| formula | theory | remark | Schottky barrier to the conduction band [eV] |
|---|---|---|---|
| TiRe on Ge(111) | ML-r²SCAN with HSE06 band edges | this method failed a lab check | 0.48 |